Values estimated by a neural network for possibly hypothetical materials (not first-principles results):

With ML-r2SCAN+rVV10, we obtain for the point defect V(Se)^0 in HfAl2Se5 [P6_3mc] (Se-rich limit) a formation energy of 2.71 eV.